Estimates, from a fitted model

Columns: ML-estimated band gap [eV]; ML-estimated bulk modulus [GPa]; ML-estimated formation enthalpy [eV atom⁻¹]
K2Cd0.9Hg2.1Se4: 1.91, 24.1, -0.75
CuAl0.85Ga0.15O2 [R-3m]: 3.33, 192, -2.3
K$_2$V$_{2.91}$Ni$_{0.09}$O$_8$: 1.09, 38.1, -2.4
Cs$_2$PbI$_6$: 1.69, 10.5, -1.1
NdSi4As12: 0.94, 51, -0.27
Ge$_{0.08}$Ti$_{0.92}$Mn$_2$O$_4$ [Fd-3m]: 2.47, 142, -2.6
Co$_{0.99}$Ni$_{0.01}$O: 2.98, 174, -1.3
Na₂TiI₆: 1.23, 11.3, -1.1